1. interface of strontium stannate with Ba0.5Pb0.5TiO3 on a (001) BiInO3 substrate: an ML model of a dielectric-dependent hybrid + spin-orbit coupling (remark: this method failed a lab check) valence band offset Ev(SrSnO3) − Ev(Ba0.5Pb0.5TiO3) -1.30 eV